Estimates, from a fitted model

Columns: ML-estimated ionization potential [eV]; ML-estimated volume per atom [Å³]; ML-estimated melting temperature [K]
Ba3N2 (tribarium dinitride): 2.23, 27.6, 1200
NaErTe2O6: 6.28, 15.50, 1200
Rb3P (trirubidium phosphide): 2.03, 40.6, 870
trigonal Be2 P2 Sr1 (P-3m1): 4.21, 17.38, 1900
Cd1 Cu2 O3: 5.27, 11.51, 1300
AlH5CN2Cl3: 7.28, 14.57, 440
Au1 Br7 Sn2: 6.81, 33.0, 460
Bi1 Ga1 I6: 6.55, 41.7, 600